Machine-learning estimates, not calculations

TiN, vacancy-mediated zinc diffusion on the nitrogen sublattice by estimated r²SCAN → migration barrier 3.54 eV
SiO2 (P3221), Re migration by the interstitial mechanism, α-quartz, charge +3 by estimated HSE06 → migration barrier 1.32 eV
rutile GeO₂, indium substitutional on germanium adjacent to an aluminum substitutional on germanium by estimated HSE06 → E_b for Al_Ge[0] + In_Ge[0] → (Al_Ge-In_Ge)[0] (positive = bound) 0.67 eV
AlN, hydrogen interstitial adjacent to a titanium substitutional on aluminum by ML-estimated HSE06 → E_b for neutral defects (positive = bound) 2.6 eV
diamond cubic Si (Fd-3m), Zn on Si's site next to interstitial vanadium (V, which isn't a vacancy) by ML-estimated HSE06 (remark: shallow levels aren't counted) → (+/0) defect level below the bottom of the conduction band 0.7 eV
zinc blende BAs, interstitial carbon (Cᵢ) diffusion, q = +2 by ML-HSE06 → migration barrier 1.26 eV
hexagonal BN, interstitial rhenium (Reᵢ) diffusion, q = 0 by ML-predicted HSE06 → migration barrier 0.59 eV
diamond (C), lithium interstitial adjacent to substitutional nitrogen by ML-HSE06 → E_b for N_C[+] + Liᵢ[+] → (N_C-Liᵢ)[2+] (positive = bound) -0.99 eV
ZnO, interstitial manganese (Mnᵢ) diffusion, q = +3 by ML-estimated r²SCAN → migration barrier 0.89 eV
zinc blende ZnS, vacancy-mediated arsenic diffusion on the sulfur sublattice, q = +1 by ML-estimated HSE06 → migration barrier 1.82 eV
monoclinic HfO2 (P21/c), Nb on Hf's site next to interstitial Cu by surrogate HSE06 (remark: shallow levels aren't counted) → (0/2-) defect level above the top of the valence band 5.13 eV
zinc-blende SiGe (F-43m), Sn on Ge's site next to interstitial Cu, an ordered alloy by estimated HSE06 → E_b for neutral defects (positive = bound) 0.11 eV
rutile TiO₂ (P4₂/mnm, No. 136), indium substitutional on titanium adjacent to an arsenic substitutional on oxygen by estimated HSE06 (remark: shallow levels aren't counted) → (4+/2+) defect level above the top of the valence band 1.86 eV
Ge (Fd-3m), K migration by the vacancy mechanism, diamond-cubic, on Ge's site, paired with a vacancy of Ge, charge -1 by estimated r²SCAN → migration barrier 2.1 eV
β-Ga₂O₃, zinc substitutional on gallium adjacent to a germanium substitutional on gallium by ML-estimated HSE06 (remark: shallow levels aren't counted) → (+/0) defect level above the top of the valence band 0.61 eV
beta-Si₃N₄, silicon self-interstitial adjacent to a titanium substitutional on silicon by surrogate HSE06 → E_b for Ti_Si[-] + Siᵢ[-] → (Ti_Si-Siᵢ)[2-] (positive = bound) 1.08 eV